All values below are estimates from a machine-learned model of what the named method would give, not calculations or measurements. Some random noise has been added.

The short answer is that the surrogate r2SCAN segregation energy (best interface site versus semiconductor bulk, negative values favour pile-up) for the P_Si substitutional defect at the buried interface of amorphous Ga2O3-covered Si(001) (remark: an idealized interface; a learned potential made the glass) is -0.8 eV.
Turning to the interface between Rh(111) and Hf-ended orthorhombic perovskite-type SrHfO3(101) containing P at 3.8 atoms per nm² (remark: not checked against measurements), the surrogate r2SCAN relaxed separation work (lower of the values for leaving the impurity on the film or on the substrate) amounts to 0.5 J/m2.
If you need the minimum segregation energy (interface minus semiconductor interior, at the most favourable site) for B on the Si sublattice sitting between the YZn film and the Si(110) surface (remark: an idealized interface), surrogate r2SCAN gives -1.73 eV.
Within surrogate r2SCAN, the interfacial segregation energy for interstitial Ta at the Si(001) face beneath a layer of CaGe (CrB type) (remark: an idealized interface) comes to -1.3 eV.
Our surrogate HSE06 estimate of the defect-defect binding energy for Mn at a site normally held by Ge adjacent to one Cr atom in place of a host Ge atom in germanium (remark: all defects neutral) is 1.8 eV.
The table lists the surrogate HSE06 incremental binding energy (separate cluster and interstitial minus the combined complex, all neutral) for the complex formed when one Zn atom in an interstitial position joins a single S3V defect in Ge as 2.34 eV.
Density functional theory with surrogate r2SCAN puts the relaxed separation work (lower of the values for leaving the impurity on the film or on the substrate) for the interface between Mo(110) and ScB2(10-11) (aluminium diboride structure) containing 4.8 atoms of Cl per square nanometre (remark: not checked against measurements) at about 0.32 J/m².
Within surrogate r2SCAN, the dopant segregation energy (positive if the dopant prefers the semiconductor interior to every interface site) for Ga at a site normally held by Si at the plane of contact between Yb (fcc) and SiGe(001) (remark: an idealized interface) comes to -1.13 eV.
Surrogate r2SCAN | an interface between Sb (arsenic type) and Ge(110) containing one Ag atom in an interstitial position (remark: an idealized interface) | best-site segregation energy | -2.2 eV
The defect-pair binding energy for In at a site normally held by Ce and substitutional As on the O site on neighbouring sites in fluorite CeO2 (remark: all defects neutral), according to surrogate HSE06, is 2.42 eV.
For the relaxed work of separation (cost per unit area of detaching the film, with the impurity on the more favourable face) for the Pb(111)/molybdenum disilicide-type MoSi2(001) interface with S at a coverage of 1/3 ML (remark: this method has passed no lab check, and failed one on pairs that react), the surrogate r2SCAN+rVV10 value is 0.8 J/m².
Checked the surrogate HSE06 defect-defect binding energy for the first-neighbour pair formed by Sb substituting for Ge and interstitial Co in SiGe (F-43m) (remark: all defects neutral) and got about 0.0 eV.
With exchange and correlation described by surrogate HSE06, the pair binding energy (neutral charge states, negative if unbound) for SiGe with a single Pd atom replacing Si sitting right next to Re on the Ge sublattice is 0.6 eV.
If you need the relaxed film-substrate work of separation for the interface between Ag(001) and Ru-ended RuSi(111) (caesium chloride structure) containing Si at an areal density of 6.0 nm^-2 (remark: this method has passed no lab check, and failed one on pairs that react), surrogate r2SCAN+rVV10 gives about 2.0 J/m2.
For the incremental interstitial binding energy for the defect in silicon made by adding a single H interstitial to a single BeV defect (remark: all defects neutral), the surrogate HSE06 value is 2.67 eV.
Checked the surrogate r2SCAN segregation energy for the In_Ge substitutional defect at the interface that Ge(001) forms with Sr (remark: an idealized interface) and got -1.11 eV.
Modelling the TaIr3 (relaxed from COD 1538001)/Si(110) heterointerface hosting Na at an interstitial site (remark: an idealized interface) with surrogate r2SCAN, one finds that the dopant segregation energy (positive if the dopant prefers the semiconductor interior to every interface site) is -1.92 eV.
